# Estimates from a network trained on simulations (not simulated directly)

ML-r2SCAN meta-GGA run on magnesium tin oxide Mg2Sn5O12 in P1, #1 finished: shear modulus = 73 GPa
ML-r2SCAN+rVV10 run on Ca2La2Sb3 in P-42c finished: shear modulus = 29.8 GPa
ML-r2SCAN meta-GGA run on gadolinium holmium nickel boride GdHo3Ni12B7 in P6/mmm, #191 finished: shear modulus = 97 GPa
ML-r2SCAN meta-GGA run on cadmium aluminum tin oxide CdAl12Sn5O24 in Pm, #6 finished: shear modulus = 39.2 GPa
ML-r2SCAN meta-GGA run on intermetallic Hf10In4NiSn2 in P63mc, #186 finished: shear modulus = 62 GPa
ML-r2SCAN+rVV10 run on AgGa2VO6 in Cc finished: shear modulus = 26.5 GPa
ML-r2SCAN+rVV10 run on Th3Si6BiTe2Se in Cmcm, #63 finished: shear modulus = 38.9 GPa
ML-r2SCAN+U run on DyInO3 (dysprosium indate) in R3c, #161 finished: shear modulus = 63 GPa
ML-r2SCAN meta-GGA run on Ag3Ga2Al9HfSrBa3 in P1, #1 finished: shear modulus = 33.6 GPa
ML-r2SCAN+U run on Cr3RuW2O12 in Cmm2 finished: shear modulus = 119 GPa
ML-r2SCAN meta-GGA run on zinc ruthenium selenide Zn3RuSe4 in I4/mmm, #139 finished: shear modulus = 41.5 GPa
ML-r2SCAN meta-GGA run on CaNi2GeAs in I4mm finished: shear modulus = 47.1 GPa
ML-r2SCAN+U+rVV10 run on Mn2I3Br in P2/c finished: shear modulus = 10.5 GPa
ML-DFT (PBEsol) run on Si2N5 in Pna21 finished: shear modulus = 34.8 GPa
ML-r2SCAN meta-GGA run on intermetallic Fe5RhPd4 in P4/mmm, #123 finished: shear modulus = 68 GPa
ML-r2SCAN+rVV10 run on BaCu2GeS4 in I222 finished: shear modulus = 18.4 GPa
ML-r2SCAN meta-GGA run on niobium nitride Nb5N8 in Cmm2, #35 finished: shear modulus = 118 GPa
ML-r2SCAN meta-GGA run on BaCaLa2CrSe5 in P1 finished: shear modulus = 26.3 GPa
ML-r2SCAN+rVV10 run on Ni16H14CdN4O2Se2 in P21/c, #14 finished: shear modulus = 36.4 GPa
ML-r2SCAN meta-GGA run on ordered Sr2GeAs1.5P1.5Pd4 in Pmc21, #26 finished: shear modulus = 35.4 GPa
ML-r2SCAN+rVV10 run on Bi3OMn3 in P63/m, #176 finished: shear modulus = 15.4 GPa
ML-r2SCAN meta-GGA run on intermetallic MgHfZn in P4/nmm, #129 finished: shear modulus = 40.1 GPa
ML-DFT (PBEsol) run on thulium tantalum carbide TmTaC2 in R-3m, #166 finished: shear modulus = 179 GPa
ML-r2SCAN+rVV10 run on TlRb7Ge7SiTe12 in P-1, #2 finished: shear modulus = 6.8 GPa